formula, space group, method, stiffness coefficient c13 [GPa]
Sr₃Pt₃Au, Cmcm, ML-r²SCAN, 51